Estimates, from a fitted model

# ML-estimated volume modulus [GPa]; ML-estimated formation enthalpy [eV/atom]; ML-estimated shear modulus [GPa]
SrTiGeSe5 (P2_1/c), 35.9 -1.1 18.4
Sr6Ce3Br19, 26.0 -2.4 10.9
Re0.65Mo0.35C (Fm-3m), 402 -0.11 238
LuGeAu2, 122 -0.63 26.1
AgTbTe2, 45.5 -1.0 21.9
Mn0.94Zr0.06, 136 -0.08 80
SrAl2Ge2O8 (C2/c), 80 -2.8 35.6
TiTeO4, 70 -2.2 40.9
CePt0.15Rh0.85As (Pnma), 95 -1.2 43.8
As0.92Ir0.08, 86 -0.20 53
Zr0.75Te0.25, 106 -0.65 43.8
CeGe2O6, 137 -2.5 61
AlHo2Rh9, 185 -0.54 75
IS, 9.1 0.05 5.3
Nd0.96La0.04O, 125 -3.0 71
Tm0.1Tb1.9Se3 (R-3c), 68 -2.1 30.8
Mn2C, 177 -0.11 102
Nb0.1Hf0.9C0.94, 244 -1.1 193
Y0.95Zr0.05, 42.4 -0.07 24.6
Bi2Se0.1S2.9, 37.1 -0.31 19.9
GeB2Te4 (R-3m), 29.7 -0.03 16.5
Sb4S3, 35.1 -0.21 18.4
In2Sn2O7, 202 -1.9 86
Sr13Ga12Sn6Rh3, 48.3 -0.61 29.3